TiSnMoO7 [No. 14] | ML-HSE06 | predicted band gap 3.12 eV
Rh4Ru6O19 [P1] | ML-r2SCAN | energy of formation -1.06 eV per atom
Ca7GeN6 [No. 60] | ML-r2SCAN | energy of formation -0.99 eV per atom
Sr4Cu3Si [R3] | ML-r2SCAN+rVV10 | predicted band gap 0.00 eV
LaCo2In [No. 51], cobalt–indium anti-site defect pair, charge: 0 | ML-r2SCAN | energy to exchange two nearby atoms 1.19 eV
Zn8In7AlS16Cl8 [No. 3], Li incorporated on the Zn sublattice (Li_Zn) | an ML model of the study of a defect (r2SCAN, against HSE06's band edges, with one trapped carrier's self-interaction removed) (remark: further charges may be stable) | defect's formation energy in mid-gap, under the growth that favours it 0.69 eV
Cr3MoTe8 [No. 6] | ML-r2SCAN+rVV10 | bulk modulus 33.5 GPa
HgCdS2 [Pmn21], La on Hg's site | ML-r2SCAN+rVV10 with HSE06 band edges (remark: further charges may be stable) | transition level above valence band (+1/0) 1.20 eV